orthorhombic Pd3S(001)/cubic CaS(100) / ML-r²SCAN+rVV10 (remark: this method failed a lab check) / work of separation 1.30 J/m²
cubic Ar(110)/rhombohedral RbTmO2(10-14) / ML-r²SCAN+rVV10 (remark: this method failed a lab check) / work of separation 0.12 J/m²
B2 YAg(110)/cubic NiMnSb(110) / ML-r²SCAN+rVV10 (remark: this method failed a lab check) / work of separation 2.54 J/m²
orthorhombic PbBr2(001)/β-YSF(0001) / ML-r²SCAN+rVV10 (remark: this method failed a lab check) / work of separation 0.49 J/m²
cubic ErSb(100)/monoclinic La2Si2O7(011), coincidence cell 2 / ML-r²SCAN+rVV10 (remark: this method failed a lab check) / work of separation 0.72 J/m²
tetragonal LuVO4(100)/monoclinic Y2SiO5(10-1) / ML-r²SCAN+rVV10 (remark: this method failed a lab check) / work of separation 1.46 J/m²
antifluorite K2Te(111)/tetragonal SrHCl(001) / ML-r²SCAN+rVV10 (remark: this method failed a lab check) / work of separation 0.19 J/m²
C15 ScNi2(100)/cubic Cs2PtCl6(111) / ML-r²SCAN+rVV10 (remark: this method failed a lab check) / work of separation 1.58 J/m²
orthorhombic Ba2ZnAs2(010)/cubic AlAs(110) / ML-r²SCAN+rVV10 (remark: this method failed a lab check) / work of separation 0.59 J/m²
P42/nmc ZrO2(100) on R-3m Ba3V2O8(01-12) / ML-r²SCAN+rVV10 (remark: this method failed a lab check) / work of separation 1.32 J/m²
orthorhombic ScAlN2(110) [wurtzite (10-10)]/cubic PtSn2(111) / ML-r²SCAN+rVV10 (remark: this method failed a lab check) / work of separation 1.31 J/m²
cubic ErNiSb(110)/rhombohedral Sb(0001) / ML-r²SCAN+rVV10 (remark: this method failed a lab check) / work of separation 1.24 J/m²
fcc Au(100)/orthorhombic BaNb2O6(010) / ML-r²SCAN+rVV10 (remark: this method failed a lab check) / work of separation 0.66 J/m²
cubic Ca(111)/hexagonal FeSn(20-21) / ML-r²SCAN+rVV10 (remark: this method failed a lab check) / work of separation 2.14 J/m²
cubic Ge(110)/cubic CaS(100), coincidence cell 2 / ML-r²SCAN+rVV10 (remark: this method failed a lab check) / work of separation 0.41 J/m²
cubic FeRh(110)/antifluorite Mg2Si(110) / ML-r²SCAN+rVV10 (remark: this method failed a lab check) / work of separation 2.81 J/m²
tetragonal SnF4(001)/cubic GeTe(110), coincidence cell 2 / ML-r²SCAN+rVV10 (remark: this method failed a lab check) / work of separation 0.31 J/m²
tetragonal Si3Ge(110) [diamond structure (100)]/hexagonal WC(10-10) / ML-r²SCAN+rVV10 (remark: this method failed a lab check) / work of separation 3.04 J/m²
monoclinic HfSe3(001)/cubic LaSn3(100) / ML-r²SCAN+rVV10 (remark: this method failed a lab check) / work of separation 1.12 J/m²
α-Ge3N4(10-10)/cubic BP(110) / ML-r²SCAN+rVV10 (remark: this method failed a lab check) / work of separation 2.17 J/m²
orthorhombic Na2PtO2(001)/cubic Ho2O3(100) / ML-r²SCAN+rVV10 (remark: this method failed a lab check) / work of separation 1.53 J/m²
L10 MnPt(101)/trirutile MgSb2O6(001) / ML-r²SCAN+rVV10 (remark: this method failed a lab check) / work of separation 2.60 J/m²
cubic AlAs(110)/tetragonal Ba2CaWO6(112), coincidence cell 3 / ML-r²SCAN+rVV10 (remark: this method failed a lab check) / work of separation 1.41 J/m²
P63mc ZnO(0001)A on P4/mmm MnGa(101), fit 2 / ML-r²SCAN+rVV10 (remark: this method failed a lab check) / work of separation 2.15 J/m²